These calculated values have been blurred a little, so none is exact

crystal  space group  system  functional  remark  result
diamond  -  N_C-Si_C complex  approximate HSE06  -  charge transition level (+1/0) below the conduction band minimum 2.05 eV
baddeleyite-type HfO2  -  Nb on Hf's site next to interstitial O  approximate HSE06  Nb_Hf–O_i(+1) is lower with its parts further apart  transition level above valence band (+2/+1) 0.94 eV
monoclinic ZrO2  -  substitutional Ca on the Zr site with an extra H atom between lattice sites as its nearest neighbour  approximate HSE06  the host may rearrange around Ca_Zr(0)  binding energy (positive if they attract) (between neutral defects) 4 eV
α-GaN  -  single Ca atom replacing Ga and the Ca_Ga substitutional defect side by side  approximate HSE06  -  energy released by the reaction Ca_Ga(-1) + Ca_Ga(0) → Ca_Ga–Ca_Ga(-1) -0.1 eV
Al2O3  R-3c  Pd_i, q = 0, corundum  approximate r2SCAN  -  migration energy (within the (0 0 1) plane) 1.06 eV
InGaZnO4  P2/m  complex of a missing Zn atom and a H interstitial, an ordered alloy  approximate HSE06  the host may rearrange around v_Zn–H_i(+1); the host may rearrange around v_Zn(0)  energy gain upon v_Zn(0) + H_i(+1) → v_Zn–H_i(+1) 1.81 eV
Hf0.5Zr0.5O2 in hafnia's polar orthorhombic form, with Hf and Zr in alternate (001) planes  -  P on interstitial sites in charge state +5  approximate r2SCAN  r2SCAN's barrier changed by -0.33 eV from the smaller supercell to the larger, so it may not be converged in the cell's size  migration barrier (along [1 0 0]) 1.57 eV
WSe2  P63/mmc  migration of interstitial Ti, bulk 2H, charge +1, unpaired electrons: 3  approximate r2SCAN  -  rate-limiting migration barrier (within the (0 0 1) plane) 1.04 eV
quartz (SiO2)  P3221  Al at a Si site next to Zr in place of one Si atom  approximate HSE06  -  charge-conserving binding energy for Al_Si(0) + Zr_Si(0) → Al_Si–Zr_Si(0) 0.23 eV
β-Ga2O3  -  C_O substitutional defect as a nearest neighbour of S on the O sublattice  approximate HSE06  the host may rearrange around C_O(+2)  fixed-charge binding energy (q = +2) 0.52 eV
A-La2O3  -  complex of substitutional Ge on the La site and Al occupying one La site at nearest-neighbour separation  approximate HSE06  -  transition level above valence band (+1/-1) 3.29 eV
hafnon (HfSiO4)  -  complex of the Si-on-Hf substitution and Si substituting for Hf at nearest-neighbour separation  approximate HSE06  -  +3/+2 charge-state transition energy above the VBM 0.53 eV
SiC  -  diffusing La interstitials carrying total charge +3, 4H  approximate r2SCAN  -  long-range migration barrier (within the (0 0 1) plane) 3.51 eV
bixbyite In2O3  Ia-3  C_O-Ti_In complex  approximate HSE06  C_O–Ti_In(+7) has rearranged away from the named sites; the host may rearrange around C_O–Ti_In(+7); C_O–Ti_In(+7) may not be converged; C_O(+6) may not be converged  binding energy for C_O(+6) + Ti_In(+1) → C_O–Ti_In(+7) -1.24 eV
sphalerite-type CdTe  -  Ag_Cd-V_Cd complex  approximate HSE06  Ag_Cd–v_Cd(-3) is lower with its parts further apart; Ag_Cd–v_Cd can rearrange into a lower defect  transition level above valence band (-2/-3) 0.46 eV
diamond cubic Si  -  Sn_Si-H_i pair  approximate HSE06  -  binding energy (positive if they attract) (between neutral defects) 0.26 eV